Surrogate-model predictions

When a Ge_La-Ni_i pair in hexagonal lanthanum sesquioxide (P-3m1) is calculated with ML-predicted HSE06 hybrid DFT, the E_b (positive if bound) for Ge_La^{+1} + Ni_i^{0} ⇌ (Ge_La–Ni_i)^{+1} is 1 eV.
When a Hf_Ga-Fe_i pair in wurtzite gallium mononitride (P6_3mc) is calculated with ML-estimated HSE06 hybrid DFT, the E_b (positive if bound) for neutral defects is 0.27 eV.
We ran surrogate HSE06 hybrid DFT on a Ba_Zn-Sc_Zn pair in zinc-blende ZnSe and found that its E_b (positive if bound) for neutral defects is 0.08 eV.
When a H_i-K_i pair in germanium-I is calculated with ML-estimated HSE06 hybrid DFT, the E_b (positive if bound) for Fermi energy at the valence band edge is -0.01 eV.
When interstitial Fe next to interstitial H in C (Fd-3m) is calculated with ML-predicted HSE06 hybrid DFT, the E_b (positive if bound) for neutral defects is 2.69 eV.
We ran ML-HSE06 hybrid DFT on Ti on Sn's site next to interstitial Cl in rutile SnO2 (P42/mnm) and found that its E_b (positive if bound) for Ti_Sn^{0} + Cl_i^{+1} ⇌ (Ti_Sn–Cl_i)^{+1} is 0.61 eV.
When Ti on Mo's site next to Ti on Mo's site in 2H-MoS2 (P63/mmc) is calculated with surrogate HSE06 hybrid DFT, the E_b (positive if bound) for Ti_Mo^{-1} + Ti_Mo^{-1} ⇌ (Ti_Mo–Ti_Mo)^{-2} is -0.04 eV.
We ran ML-estimated HSE06 hybrid DFT on a Nb_Hf-C_i pair in ferroelectric orthorhombic hafnium(IV) oxide and found that its E_b (positive if bound) for Nb_Hf^{0} + C_i^{-2} ⇌ (Nb_Hf–C_i)^{-2} is 0.93 eV.